Wherever a method is named below, the value is a machine-learned estimate of what it would give, not a calculation or measurement. Some random noise has been added.

Method: ML-predicted r2SCAN; property: interfacial dopant segregation energy; structure: one Cu atom in an interstitial position at the boundary between Si(111) and a film of Pd (remark: an idealized interface); value: about -1.39 eV.
Note on Ni3Si (Cu3Au type) on Ge(001) with one N atom in place of a host Ge atom at the interface (remark: an idealized interface): segregation energy per dopant atom with ML-predicted r2SCAN is about -2.00 eV.
Within the ML-predicted r2SCAN approximation, the interfacial segregation energy (energy at the preferred interface site, taking the semiconductor interior as zero) for a single Zr interstitial at the interface of Gd (hcp) on Si(001) (remark: an idealized interface) takes the value -1.2 eV.
Turning to As occupying one Si site at the interface of WSi2 on SiGe(110) (remark: an idealized interface), the ML-predicted r2SCAN segregation energy (dopant energy at the best interface site minus that inside the semiconductor) amounts to -1.2 eV.
According to ML-predicted r2SCAN, the dopant segregation energy (best interface site relative to the semiconductor interior, negative if the interface is preferred) for the S interstitial where PtIn2 meets Si(001) (remark: an idealized interface) equals about -2.38 eV.
We consider Ni at an interstitial site at the plane of contact between Os and Si(110) (remark: an idealized interface), for which the ML-predicted r2SCAN minimum segregation energy (interface minus semiconductor interior, at the most favourable site) is -1.37 eV.
Our ML-predicted r2SCAN estimate of the segregation energy (negative when the best interface site is more stable than a site inside the semiconductor) for an extra vanadium atom between lattice sites at the interface between amorphous Y0.6B0.4O1.5 and Si(001) (remark: an idealized interface; a learned potential made the glass) is -0.1 eV.
At the ML-predicted r2SCAN level, the interfacial segregation energy for an interface between TiIr and Si(001) containing a single Al atom replacing Si (remark: an idealized interface) is -1.6 eV.
If you need the best-site segregation energy (interface minus semiconductor interior) for the Bi-on-Si substitution located at the SiGe(001)/AuGa boundary (remark: an idealized interface), ML-predicted r2SCAN gives -1.56 eV.
Within the ML-predicted r2SCAN approximation, the segregation energy (best interface site versus semiconductor bulk, negative values favour pile-up) for the IrSn (relaxed from COD 1522618)/Si(001) interface with Te substituting for Si (remark: an idealized interface) takes the value about -1.1 eV.
Q: What is the ML-predicted r2SCAN interface segregation energy (lowest-energy interface site minus semiconductor bulk site) for Cu at an interstitial site placed at the NbGe2-on-Si(001) interface (remark: an idealized interface)? A: about -1.3 eV.
Modelling Sb on the Ge sublattice at the Ge(110) face beneath a layer of Fe (remark: an idealized interface) with ML-predicted r2SCAN, one finds that the minimum segregation energy (interface minus semiconductor interior, at the most favourable site) is about -1.20 eV.
